Predictions of a model fitted to DFT for known or invented materials.

formula, space group, case, method, remark, result
zirconium (Zr), "P6_3/mmc, No. 194", dilute Ga solute, ML-r2SCAN, -, enthalpy of solution from the pure element -0.88 eV
"KNbO3–Ba0.5Pb0.5TiO3 heterointerface, pseudomorphic on YSc0.25In0.75O3(001)", -, -, an ML model of a dielectric-dependent hybrid + spin-orbit coupling, this method failed a lab check, hole barrier from KNbO3 into Ba0.5Pb0.5TiO3 -0.67 eV
Na2Sc3In3Te10, P-31c, -, ML-r²SCAN+rVV10, -, bulk modulus B 27.5 GPa
Mn7TaO8(VO4), Imma, -, ML-r²SCAN+U, -, estimated energy gap 1.16 eV